Estimates, from a fitted model

For each compound: ML-estimated bulk modulus K [gigapascals]; ML-estimated formation enthalpy [eV/atom]; ML-estimated melting temperature [K]
Ho2Os2O7, 198, -2.45, 2100
Mg2NiH6, 62, -0.21, 920
Cs2GaAg2PO6, 43.9, -1.83, 1100
Hf6PO, 155, -1.18, 2300